These calculated values have been blurred a little, so none is exact.

If approximate DFT (r2SCAN) is used for S_Ge at the GaAs/Ge(001) heterointerface (1.55×10¹⁴ cm⁻²), the resulting shift of the band offsets (GaAs less Ge) is 0.44 eV.
Result for Si_Ge at the GaAs/Ge(110) heterointerface (1.46×10¹⁴ cm⁻²), approximate hybrid DFT (HSE06) level, shift of the band offsets (GaAs less Ge): -0.03 eV.
With the approximate hybrid DFT (HSE06) functional, the shift of the band offsets (Al0.25Ga0.75N less GaN) for the Al0.25Ga0.75N/GaN(0001) heterostructure with an interfacial N atom replaced by P (2.85×10¹⁴ cm⁻²) works out to -0.21 eV.
Turning to substitutional In on the Al or Ga site at the Al0.25Ga0.75As/GaAs(001) heterointerface (1.56×10¹⁴ cm⁻²), the approximate DFT (r2SCAN) shift of the band offsets (Al0.25Ga0.75As less GaAs) amounts to 0.0 eV.
For the In0.5Al0.5P/In0.5Ga0.5P(001) heterostructure with an interfacial P atom replaced by Sb (0.78×10¹⁴ cm⁻²), the shift of the band offsets (In0.5Al0.5P less In0.5Ga0.5P) at the approximate DFT (r2SCAN) level of theory is about -0.01 eV.
Checked the approximate hybrid DFT (HSE06) shift of the band offsets (GaP less Si) for O in an interfacial interstitial site of the GaP/Si(001) heterostructure (1.69×10¹⁴ cm⁻²) and got 0.05 eV.
Within the approximate DFT (r2SCAN) approximation, the shift of the band offsets (Ge less Si) for carbon occupying Ge or Si lattice sites at the interface of germanium on (001)-oriented silicon (1.69×10¹⁴ cm⁻²) takes the value about 0.0 eV.
Approximate DFT (r2SCAN) | substitutional Sn on Ge or Si sites at the Si0.5Ge0.5/Si(111) interface (1.95×10¹⁴ cm⁻²) (remark: the alloy is an ordered stand-in) | shift of the band offsets (Si0.5Ge0.5 less Si) | 0.0 eV
Based on approximate hybrid DFT (HSE06), the shift of the band offsets (Si0.75Ge0.25 less Si) for substitutional Sn on Ge or Si sites at the Si0.75Ge0.25/Si(001) interface (1.69×10¹⁴ cm⁻²) (remark: the alloy is an ordered stand-in) is estimated at 0.00 eV.
For Se_Ge at the GaAs/Ge(110) heterointerface (1.46×10¹⁴ cm⁻²), we find the approximate hybrid DFT (HSE06) shift of the band offsets (GaAs less Ge) to be about 0.44 eV.
Q: What is the approximate hybrid DFT (HSE06) shift of the band offsets (GaP less Si) for Mg_Si at the GaP/Si(001) heterointerface (1.69×10¹⁴ cm⁻²)? A: 0.5 eV.
The shift of the band offsets (Al0.5Ga0.5As less GaAs) for the Al0.5Ga0.5As/GaAs(001) heterostructure with an interfacial As atom replaced by Sb (1.56×10¹⁴ cm⁻²), according to approximate DFT (r2SCAN), is about -0.01 eV.
Evaluating the shift of the band offsets (InAs less GaSb) for the InAs/GaSb(001) heterostructure with an interfacial Sb atom replaced by P (0.66×10¹⁴ cm⁻²) with approximate DFT (r2SCAN) gives about 0.0 eV.
In the case of the In0.5Al0.5P/In0.5Ga0.5P(001) heterostructure with an interfacial P atom replaced by Bi (0.78×10¹⁴ cm⁻²), the shift of the band offsets (In0.5Al0.5P less In0.5Ga0.5P) from approximate DFT (r2SCAN) is about 0.01 eV.
Q: What is the approximate DFT (r2SCAN) shift of the band offsets (GaAs less Ge) for O as an interstitial at the interface of GaAs on Ge(001) (1.55×10¹⁴ per cm²) (remark: a nearly equal site gives another shift)? A: 0.08 eV.
The approximate DFT (r2SCAN) functional places the shift of the band offsets (In0.5Ga0.5P less GaAs) for substitutional Sc on the Ga or In site at the In0.5Ga0.5P/GaAs(001) heterointerface (0.78×10¹⁴ cm⁻²) at 0.01 eV.
